compound & space group & case & method & remark & E(1+/0) - E$_{VBM}$ [eV] \\
\hline
SnP$_2$ & #96 & $\mathrm{V_{P}}$ & ML-HSE & further charges may be stable & 0.5 \\